Machine-learning estimates, not calculations

Within surrogate HSE06 hybrid DFT, tin hopping between interstitial positions in rhombohedral LaAlO₃ (R3̄c) (q=0) is found to have a migration barrier of 0.91 eV.
Within estimated r2SCAN meta-GGA, indium hopping between interstitial positions in 4H-SiC (P6₃mc) (q=0) is found to have a migration barrier of 2.07 eV.
Within ML-estimated r2SCAN meta-GGA, V_Si-mediated Re_Si diffusion in diamond-cubic Si (Fd3̄m) (q=+1) is found to have a migration barrier of 2.25 eV.
V_F-mediated S_F diffusion in fluorite-type CaF₂ (Fm3̄m) (q=0) was studied in ML-predicted HSE06 hybrid DFT, where its migration barrier equals 1.75 eV.
Within surrogate r2SCAN meta-GGA, lithium hopping between interstitial positions in ordered zinc-blende InGaAs₂ (P4̄m2) (q=+1) is found to have a migration barrier of 0.44 eV.
Within ML-estimated r2SCAN meta-GGA, Co migration by the interstitial mechanism in HfO2 (P21/c) (monoclinic, charge +1) is found to have a migration barrier of 2.95 eV.
Within ML-r2SCAN meta-GGA, V_N-mediated Zr_N diffusion in rock-salt TiN (Fm3̄m) is found to have a migration barrier of 3.72 eV.
Within ML-predicted r2SCAN meta-GGA, selenium hopping between interstitial positions in wurtzite ZnO (P6₃mc) (q=+2) is found to have a migration barrier of 0.79 eV.
Vanadium hopping between interstitial positions in monoclinic ZrO₂ (P2₁/c) (q=+2) was studied in ML-estimated HSE06 hybrid DFT, where its migration barrier equals 2.74 eV.
Ti migration by the interstitial mechanism in ZnSe (F-43m) (zinc-blende, charge +2) was studied in surrogate r2SCAN meta-GGA, where its migration barrier equals 1.05 eV.
Within surrogate r2SCAN meta-GGA, K migration by the vacancy mechanism in Ti (P63/mmc) (hcp, on Ti's site, paired with a vacancy of Ti) is found to have a migration barrier of 1.17 eV.
V_Ti-mediated Y_Ti diffusion in rutile TiO₂ (P4₂/mnm) (q=-5) was studied in estimated HSE06 hybrid DFT, where its migration barrier equals 1.96 eV.
Chromium hopping between interstitial positions in zinc-blende InP (F4̄3m) (q=+3) was studied in surrogate r2SCAN meta-GGA, where its migration barrier equals 1.47 eV.
Within ML-predicted r2SCAN meta-GGA, gold hopping between interstitial positions in β-Ga₂O₃ (C2/m) (q=+3) is found to have a migration barrier of 1.11 eV.
V_Ga-mediated Cd_Ga diffusion in zinc-blende GaP (F4̄3m) (q=-4) was studied in ML-estimated r2SCAN meta-GGA, where its migration barrier equals 2.12 eV.
Manganese hopping between interstitial positions in wurtzite GaN (P6₃mc) (q=0) was studied in ML-r2SCAN meta-GGA, where its migration barrier equals 0.91 eV.
Within ML-HSE06 hybrid DFT, germanium hopping between interstitial positions in tetragonal SnO (P4/nmm) (q=+4) is found to have a migration barrier of 1.1 eV.
Within ML-r2SCAN meta-GGA, arsenic hopping between interstitial positions in rhombohedral LiTaO₃ (R3c) (q=-1) is found to have a migration barrier of 0.73 eV.
V_O-mediated S_O diffusion in wurtzite BeO (P6₃mc) (q=+2) was studied in ML-r2SCAN meta-GGA, where its migration barrier equals 3.4 eV.
Within surrogate r2SCAN meta-GGA, cadmium hopping between interstitial positions in rock-salt MgO (Fm3̄m) (q=+2) is found to have a migration barrier of 0.9 eV.
V_N-mediated Cl_N diffusion in wurtzite AlN (P6₃mc) (q=+1) was studied in estimated HSE06 hybrid DFT, where its migration barrier equals 5.14 eV.
S migration by the vacancy mechanism in Y3Al5O12 (Ia-3d) (garnet, on O's site, paired with a vacancy of O, charge +2) was studied in estimated r2SCAN meta-GGA, where its migration barrier equals 1.73 eV.
Manganese hopping between interstitial positions in diamond-cubic Ge (Fd3̄m) (q=+1) was studied in ML-predicted r2SCAN meta-GGA, where its migration barrier equals 0.38 eV.
Iron hopping between interstitial positions in zinc-blende GaAs (F4̄3m) (q=+2) was studied in surrogate r2SCAN meta-GGA, where its migration barrier equals 0.57 eV.